# Machine-learning estimates for real and hypothetical materials

When the (010) surface plane of SnO2(N2O4) (space group No. 29) (from the bulk band edges) is calculated with ML-HSE06, the ionization potential is 8.95 eV.
We ran ML-r2SCAN on Sr2Al4Co7Ge3Ru3 (space group No. 11) and found that its plasma frequency is 2.15 eV.
We ran ML-r2SCAN on BaRhCu2 (space group No. 8) and found that its energy of formation is -0.10 eV per atom.
When CaPdSn4 (space group No. 11) is calculated with ML-r2SCAN, the predicted band gap is 0.00 eV.
When hexagonal Ti3Se4(10-10) on cubic Ir(100), coincidence cell 3 is calculated with ML-r2SCAN+rVV10 (remark: this method failed a lab check), the work of separation is 2.83 J/m².
We ran ML-r2SCAN on the (Ir_La + La_Ir) defect complex in KSbO3-type La3Ir3O11 (charge: 0) and found that its energy to exchange two nearby atoms is 4.61 eV.
We ran ML-r2SCAN+rVV10 with HSE06 band edges on monolayer HfS2 on MoSi2(110) (remark: this method failed a lab check) and found that its electron barrier is 0.27 eV.
We ran ML-r2SCAN on KTlHg2F8 (space group No. 10) and found that its mean electron mass is 0.56 electron masses.
We ran ML-HSE06 + spin-orbit coupling on the GaN–In0.0625Ga0.9375N heterointerface, pseudomorphic on AlN(0001) (remark: this method failed a lab check) and found that its hole barrier from the first layer into the second is -0.13 eV.
When the Ba3PoO6 (11-1) surface (space group No. 14) is calculated with ML-PBEsol, the ionization potential is 4.09 eV.
When cadmium tin diarsenide (CdSnAs2) (space group No. 122) is calculated with ML-r2SCAN, the mean lattice thermal conductivity with one isotope of each element at 300 K by the Boltzmann equation in r2SCAN is 8.2 W/(m K).
When the CsAgHfSe3 (201) surface (space group No. 11) is calculated with ML-r2SCAN+rVV10, the surface energy is 0.45 J/m².
When byströmite (magnesium antimonate) is calculated with ML-r2SCAN+U, the energy of formation is -2.03 eV per atom.
When Ti4In2CN (space group No. 164) is calculated with ML-r2SCAN, the predicted band gap is 0.00 eV.
We ran ML-HSE06 + spin-orbit coupling on the In0.1875Ga0.8125P–MgS0.25Se0.75 heterointerface, pseudomorphic on GaAs(001) (remark: this method failed a lab check) and found that its hole barrier from the first layer into the second is 1.47 eV.
We ran ML-r2SCAN+rVV10 on amorphous Hf49Zr42Nb9 oxide (remark: a learned potential made the glass) and found that its Young's modulus is 139 GPa.
When amorphous As8Ge30S29Te33 is calculated with ML-r2SCAN with HSE06's shift (remark: a learned potential made the glass; this method failed a lab check), the predicted Tauc gap is 0.86 eV.
When a neutral Zn monovacancy in ZnAt2 (space group No. 198) (Zn-rich) is calculated with ML-r2SCAN+rVV10, the defect formation energy is 2.08 eV.
We ran ML-r2SCAN+rVV10 on amorphous Zr0.39Te0.27Ga0.21Ti0.13O1.895 (remark: a learned potential made the glass) and found that its formation energy is -2.61 eV/atom.
When the (0001) surface of CaZnSi (space group P-6m2) is calculated with ML-r2SCAN, the adsorption energy of F by r2SCAN is -3.03 eV.
We ran ML-r2SCAN on the (100) surface of RbNa2LiGe2Si2 (space group Pnma) and found that its ionization potential is 2.82 eV.
When an isolated Co solute atom in elemental magnesium (Mg) (space group No. 141) is calculated with ML-r2SCAN, the heat of solution from its element is 0.76 eV.
We ran ML-r2SCAN on amorphous Cu21Hf14N11W54 (remark: a learned potential made the glass) and found that its density is 15.44 g/cm³.
When the (001) surface of KCu2Li3P2O8F2 (space group P-1) is calculated with ML-r2SCAN, the surface energy is 0.39 J/m².